Values estimated by a neural network for materials that may not exist (not simulated directly):

At the ML-r2SCAN level, Rh₃Co₃V₂ in Pmmm shows a modulus of rigidity of 115 GPa. At the ML-r2SCAN level, Sn₂Ca₃O₇ in Fmm2 shows a clamped-ion permittivity ε_∞ computed with the r2SCAN functional of 3.7. According to ML-r2SCAN+rVV10, InLuBa₃S₆ (10-14) in R-3c (from the bulk band edges) has an ionization energy of 5.0 eV. According to ML-r2SCAN, W₆MgO₁₂ (10-17) in R3 has an ionization energy of 5.2 eV. At the ML-r2SCAN level, SnSrTi₂Se₂ in P2₁/m shows a predicted band gap E_g of 0.0 eV. According to ML-r2SCAN, Zr4PdGa in I422 has an intrinsic resistivity at 300 K of 114 μΩ-cm. At the ML-r2SCAN level, In₃SrBa₃KN₆ in P2₁ (absolute temperature 300 K) shows a lattice thermal conductivity κ_l in the absence of isotopic disorder of 1.3 W/mK. At the ML-r2SCAN+rVV10 level, silicon titanium yttrium oxide glass (Ti/(Si+Ti+Y) = 0.28, Y/(Si+Ti+Y) = 0.17) (remark: a learned potential made the glass) shows a volumetric mass density of 3.2 g/cm^3. At the ML-r2SCAN level, AgCr₃Mn₃Ca₈N₁₃ in Pmmn shows an intrinsic resistivity at 300 K of 101 μΩ-cm. According to ML-r2SCAN+rVV10 with HSE06 band edges, TiSb₂(112)/CdTe(110) (remark: this method failed a lab check) has an electron barrier height of 0.3 eV. According to ML-r2SCAN+rVV10, Au₂AgVP₅ in P6₃/mmc has a formation enthalpy of -0.1 eV atom⁻¹. At the ML-HSE06 with spin–orbit coupling level, the interface of AlGaSb (Al content 87.5%) with HgCdSe (Hg content 25%), strained to ZnTe (001) (remark: this method failed a lab check) shows a band offset VBM(Al₀.₈₇₅Ga₀.₁₂₅Sb) − VBM(Hg₀.₂₅Cd₀.₇₅Se) of 1.0 eV. According to ML-HSE06, an interstitial hydrogen atom (Hᵢ) in TiZrCa₂Si₂O₁₀ in P-1 (remark: further charges may be stable) has an E(0/+) - E_VBM of 3.9 eV. At the ML-r2SCAN level, a dilute Hf solute in Sn in I41/amd shows an enthalpy of dissolution of the solute from its elemental form of 0.7 eV. According to ML-r2SCAN, dilute-limit Y incorporation in W in Im-3m has an enthalpy of dissolution of the solute from its elemental form of 2.5 eV. According to ML-r2SCAN+rVV10, amorphous Al86Si14 oxynitride with 6% N (remark: a learned potential made the glass) has a volumetric mass density of 3.1 g/cm^3. At the ML-r2SCAN level, CdTe(001) with a TiPt₈ overlayer shows an areal energy density of the interface of 0.7 J/m^2. According to ML-r2SCAN+D3, amorphous Sb41Se59 (remark: a learned potential made the glass) has a formation energy per atom (ΔE_f) of -0.2 eV atom⁻¹. At the ML model of the study of adsorption in HSE06 (starting from r2SCAN's structures) level, Dy₅SiS₄ (001) in I4/m shows a HSE06 adsorption energy of OH of -1.3 eV. According to ML-r2SCAN, GaFe₃ in Fm-3m has a plasma frequency of 6.7 eV. At the ML-r2SCAN+rVV10 level, the ZrO₂(210) (polar orthorhombic hafnia structure)/Sb(0001) interface (remark: this method failed a lab check) shows a W_sep of 0.5 J/m^2. At the ML-r2SCAN level, amorphous SiO2/HfO2 with an oxide layer of 50% B and 50% Ra (remark: a learned potential made the glass; this method failed a lab check; the HfO2 is largely crystalline) shows a change in threshold voltage of -0.93 V. According to ML-r2SCAN, the interchange of one P atom and one Sc atom in Sc₄As₃P in Cmmm (charge: 0) has a formation energy of a close antisite pair of 7.1 eV. According to ML-r2SCAN, RaS₂ (110) in Pa-3 has an ionization energy of 3.8 eV. According to ML-r2SCAN+rVV10 with HSE06 band edges, monolayer MoS2 on Cd(0001) (remark: this method failed a lab check) has an electron barrier height of 0.2 eV. At the ML-r2SCAN+D3 level, Se-Ga-Ge glass (8 at.% Ga and 7 at.% Ge, balance Se) (remark: a learned potential made the glass) shows a predicted E_g excluding tail states of 1.5 eV. At the ML-r2SCAN+rVV10 level, Ca₂KCl₅ (101) in I4/mcm shows a specific surface energy of 0.4 J/m^2. According to ML-r2SCAN+rVV10, amorphous As64In8Se28 (remark: a learned potential made the glass) has a tensile modulus of 26 GPa. At the ML-r2SCAN+rVV10 level, Sc₃LiO₄ in I4/mmm shows a formation enthalpy of -3.2 eV atom⁻¹. At the ML-r2SCAN level, the interchange of one Ca atom and one Sr atom in Ca₂Sr₃O₅ in R-3m (charge: 0) shows a formation energy of a close antisite pair of 0.0 eV. According to ML-r2SCAN, Nb₄Ba₂NaO₁₂ in P4/mmm has a predicted band gap E_g of 0.0 eV. At the ML-r2SCAN level, YMg4Ni2 in P42/mnm shows a modulus of rigidity of 25 GPa.